These calculated values have been blurred a little, so none is exact.

With the approximate hybrid DFT (HSE06) functional, the E_bind (> 0 is attractive) for neutral pair from neutral constituents for the Nb_{Zr}–Ge_{Zr} center in monoclinic zirconium(IV) oxide works out to 0.13 eV.
Q: What is the approximate hybrid DFT (HSE06) E_bind (> 0 is attractive) for neutral pair from neutral constituents for F on O's site next to Sn on Ga's site in beta-Ga2O3 (C2/m)? A: about 0.18 eV.
The E_bind (> 0 is attractive) for neutral pair from neutral constituents obtained with approximate hybrid DFT (HSE06) for the F_{O}–Al_{Ge} center in hexagonal germanium(IV) oxide is about 4.99 eV.
Within the approximate hybrid DFT (HSE06) approximation, the E_bind (> 0 is attractive) for neutral pair from neutral constituents for the Vac_{O}–Cl_{O} center in monoclinic zirconium(IV) oxide (No. 14) takes the value about 0.8 eV.
For the Cᵢ–Cl_{C} center in 4H-carborundum (remark: Cl_C–C_i(0) has rearranged away from the named sites), the approximate hybrid DFT (HSE06) E_bind (> 0 is attractive) for neutral pair from neutral constituents is about 4.16 eV.
Note that the approximate hybrid DFT (HSE06) E_bind (> 0 is attractive) for neutral pair from neutral constituents for the Vac_{C}–As_{C} center in carbon (No. 227) is about 9.9 eV.
